Surrogate-model predictions for possibly hypothetical materials (not simulated directly)

ML-r2SCAN+rVV10 run on Bi2TeSe2 (No. 160), neutral Se vacancy defect (v_Se), selenium chemical potential at its upper limit finished: defect formation energy = 2.0 eV
ML-r2SCAN+rVV10 run on Ti-Ta-Nb-La-O glass (cation ratio Ti:Ta:Nb:La = 37:27:21:15) (remark: a learned potential made the glass) finished: ΔE_f = -3.2 eV/atom